Estimates from a network trained on simulations for real and hypothetical materials

Q: What does ML-HSEsol give for monoclinic Cs2K4Te3 (No. 12)?
A: The high-frequency dielectric constant ε_∞ is 3.46.

Q: What does ML-r2SCAN and r2SCAN+rVV10 give for trigonal Gd6Al2SiS14 (No. 143)?
A: The high-frequency dielectric constant ε_∞ is 6.50.

Task: estimate the ML-HSE06 result for cubic Zn3Cr3WS6O8 (No. 205).
Answer: high-frequency dielectric constant ε_∞ 4.94

Task: estimate the ML-HSE06 result for orthorhombic HfSnO4 (No. 31).
Answer: high-frequency dielectric constant ε_∞ 3.99

Q: What does ML-PBEsol+U, on the structure from r2SCAN+U give for monoclinic CoFeIn2O6 (No. 14)?
A: The high-frequency dielectric constant ε_∞ is 7.58.

Q: What does ML-HSE06 give for cubic Al2GeO4 (No. 227)?
A: The high-frequency dielectric constant ε_∞ is 3.66.

Task: estimate the ML-r²SCAN result for tetragonal Rb2ZnF5 (No. 123).
Answer: high-frequency dielectric constant ε_∞ 2.49

Task: estimate the ML-r²SCAN result for monoclinic YCo3O6 (No. 15).
Answer: high-frequency dielectric constant ε_∞ 6.52

Task: estimate the ML-r²SCAN result for orthorhombic TlBa2LaCu2O7 (No. 25).
Answer: r2SCAN-calculated ε_inf 6.17

Task: estimate the ML-r²SCAN result for monoclinic K2SrO2 (No. 14).
Answer: high-frequency dielectric constant ε_∞ 2.90

Task: estimate the ML-HSE06 result for trigonal RbKHgF6 (No. 156).
Answer: high-frequency dielectric constant ε_∞ 2.58

Task: estimate the ML-HSE06 result for Ba2Cu2SO7 (P21/c).
Answer: high-frequency dielectric constant ε_∞ 3.28

Q: What does ML-r²SCAN give for Sr2ScAlO5 (Cmc21)?
A: The r2SCAN-calculated ε_inf is 3.52.

Q: What does ML-r²SCAN give for monoclinic CaAl6O10 (No. 14)?
A: The high-frequency dielectric constant ε_∞ is 2.84.

Q: What does ML-r2SCANh give for trigonal SrGa2O4 (No. 162)?
A: The high-frequency dielectric constant ε_∞ is 3.06.

Task: estimate the ML-r2SCAN+U and HSE06 result for monoclinic Mn3Sb2HF15 (No. 4).
Answer: high-frequency dielectric constant ε_∞ 2.14

Q: What does ML-r2SCAN and r2SCAN+rVV10 give for orthorhombic Na2PbS2 (No. 30)?
A: The high-frequency dielectric constant ε_∞ is 5.69.

Q: What does ML-HSE06 give for MgF2 (P-4)?
A: The high-frequency dielectric constant ε_∞ is 1.86.

Q: What does ML-r²SCAN give for Cs9AuSe2Cl7 (Cm)?
A: The r2SCAN-calculated ε_inf is 3.12.

Q: What does ML-r2SCAN+U+rVV10 and HSE06 give for rhombohedral NiBr2 (No. 166)?
A: The high-frequency dielectric constant ε_∞ is 4.25.

Q: What does ML-r2SCAN and r2SCAN+rVV10 give for orthorhombic TlSe (No. 58)?
A: The high-frequency dielectric constant ε_∞ is 12.2.

Task: estimate the ML-HSE06 result for YZnSb3P2O9 (Pc).
Answer: high-frequency dielectric constant ε_∞ 3.95

Task: estimate the ML-HSE06 result for rhombohedral Cr2O3 (No. 167).
Answer: high-frequency dielectric constant ε_∞ 5.18

Task: estimate the ML-r2SCANh result for orthorhombic HfTiO4 (No. 29).
Answer: high-frequency dielectric constant ε_∞ 5.16